Machine-learning estimates, not calculations

R3̄m Bi₂Te₂Se(0001) on a P3̄m1 CaCd₂As₂(0001) substrate by estimated r2SCAN+rVV10 -> work of separation 0.5 J/m^2
P6₃/mcm Zr₅Si₃(101̄0) on a Fm3̄m TaC(100) substrate by estimated r2SCAN+rVV10 -> work of separation 3.2 J/m^2
P63/m Nb3S4(10-10) on P213 RuSi(110) by estimated r2SCAN+rVV10 (remark: this method failed a lab check: work of separation) -> work of separation 2 J/m^2
Be(0001)–CaTiO₃(100) (orthorhombic perovskite type) interface by estimated r2SCAN+rVV10 (remark: this method failed a lab check: a work of adhesion's change between two substrates) -> work of separation 1.1 J/m^2
P4/mmm MnPt(110) on an I4/mmm NbGa₃(101) substrate by estimated r2SCAN+rVV10 -> work of separation 3.4 J/m^2
P6/mmm HfB₂(0001) on a R3̄m GaGeTe(0001) substrate by estimated r2SCAN+rVV10 (remark: this method failed a lab check: work of separation) -> work of separation 1.6 J/m^2
Pnma Ni2Ge(100) on Pm-3m TmMg(110) by estimated r2SCAN+rVV10 -> work of separation 3.3 J/m^2
Fm3̄m ZrO₂(110) on a P3̄m1 SrZn₂As₂(0001) substrate by estimated r2SCAN+rVV10 -> work of separation 1.2 J/m^2
P4/mcc NbTe₄(111) on a P6₃22 Ni₃N(0001) substrate by estimated r2SCAN+rVV10 -> work of separation 2.4 J/m^2
Fm3̄m KF(100) on a R3̄m Ba₂NF(101̄4) substrate by estimated r2SCAN+rVV10 -> work of separation 0.4 J/m^2
C2/m HgCdO₂(111̄) on a P3̄1m Li₂ZrF₆(101̄0) substrate by estimated r2SCAN+rVV10 -> work of separation 0.6 J/m^2
P2/c LuTaO4(010) on C2/c PrNbO4(22-1) by estimated r2SCAN+rVV10 -> work of separation 1.5 J/m^2
P4/mmm NbIr(101) on a Pbcn Mo₂C(010) substrate by estimated r2SCAN+rVV10 -> work of separation 4.6 J/m^2
R3̄m PtTe(0001) on a R3̄m Bi(0001) substrate by estimated r2SCAN+rVV10 -> work of separation 0.5 J/m^2
Pm3̄m SrTl(100) on a P4₂/mnm TiO₂(100) substrate by estimated r2SCAN+rVV10 (remark: this method failed a lab check: work of separation) -> work of separation 1.7 J/m^2
P63/mmc Zr(10-10) on Fm-3m Rb2SnCl6(100) by estimated r2SCAN+rVV10 (remark: this method failed a lab check: work of separation) -> work of separation 0.6 J/m^2